| compound | symmetry | functional | shear modulus [GPa] |
|---|---|---|---|
| Sr20TaO40As7 | #1 | ML-r2SCAN+U | 32.7 |